Estimated by a model fitted to DFT

At the ML-predicted r2SCAN level, W atom at an interstitial site carrying total charge +3 in SiC (space group P63mc) (4H) shows a rate-limiting migration barrier of 2.5 eV.
According to ML-HSE06, a complex of the N-on-O substitution and one P atom in place of a host Al atom at nearest-neighbour separation in α-Al2O3 has a pair binding energy at total charge -5 of -0.94 eV.
According to surrogate HSE06, a nearest-neighbor pair of interstitial B and a F atom occupying a N site in c-BN has a binding energy (positive if they attract) (Fermi level at the conduction band's bottom) of 3.71 eV.
According to surrogate r2SCAN, B atom at an interstitial site, q = -1 in GeO2 (space group P3121) (α-quartz) has a migration energy of 2.05 eV.
According to ML-estimated HSE06, a missing N atom beside the N vacancy in wurtzite AlN has a stabilization energy of the pair in v_N(+1) + v_N(+1) → v_N–v_N(+2) of -0.35 eV.
At the ML-predicted HSE06 level, nitrogen replacing an oxygen atom beside substitutional carbon on the oxygen sublattice in rock-salt MgO shows a fixed-charge binding energy for C_O(+4) + N_O(+1) → C_O–N_O(+5) of 2.92 eV.
According to ML-predicted HSE06, the Al_Hf-Sr_Hf pair in monoclinic HfO2 (space group P21/c) has a pair binding energy (Al_Hf(-1) + Sr_Hf(-2) → Al_Hf–Sr_Hf(-3)) of 0.22 eV.
According to estimated HSE06, the interstitial Ta atom in the +3 charge state in Hf0.5Zr0.5O2 in hafnia's polar orthorhombic form, with Hf and Zr in alternate (001) planes has a migration barrier of 2.35 eV.
At the ML-HSE06 level, a complex of one As atom in place of a host Si atom and the Ag_Si substitutional defect at nearest-neighbour separation in diamond cubic Si (space group Fd-3m) (remark: shallow levels aren't counted) shows a ε(+1/0) referenced to the valence band edge of 0.32 eV.
According to ML-predicted HSE06, a Cl atom occupying an O site next to Fe on the Zr site in monoclinic ZrO2 has a complex binding energy, Cl_O(+1) + Fe_Zr(0) → Cl_O–Fe_Zr(+1) of 0.85 eV.
According to surrogate HSE06, the first-neighbour pair formed by Ti on the In sublattice and Br on the O sublattice in bixbyite In2O3 (space group Ia-3) (remark: shallow levels aren't counted) has a E(+4/+2) − E_VBM of 0.21 eV.